Estimates, from a fitted model

For each compound: ML-estimated lattice parameter a [Å]; ML-estimated thermal expansion coefficient [10⁻⁶/K]; ML-estimated Debye characteristic temperature [K]; ML-estimated formation enthalpy [eV/atom]
ErSc3B4O12 [R32, no. 155] 8.66, 4.3, 596, -3.37
KAlS2 [I4/mcm, no. 140] 8.48, 23.5, 275, -1.55
Pd(HF4)F [P4/n, no. 85] 6.91, 25.0, 259, -1.44
Sr3NbAl3(GeO7)2 [P321] 8.28, 8.4, 473, -3.03
Al0.54Ga0.36Mg0.03Zn0.07 [Fm-3m, no. 225] 8.18, 19.2, 334, -0.08
AgBiS0.24Se1.76 [Fm-3m, no. 225] 5.453, 19.2, 167, -0.27
Al2O2.4N0.6 [R-3c] 4.709, 6.1, 977, -3.03
RbCu2O3 [R-3m, no. 166] 4.821, 20.0, 267, -1.02